Output of a DFT surrogate for real and hypothetical materials (not calculations).

- amorphous Sb30Se42S28: ML-r2SCAN with HSE06's shift (remark: a learned potential made the glass; this method failed a lab check) estimated Tauc gap 1.3 eV
- amorphous Si68Zr26Al6 oxynitride with 79% N: ML-r2SCAN with HSE06's shift (remark: a learned potential made the glass; this method failed a lab check) estimated Tauc gap 3.5 eV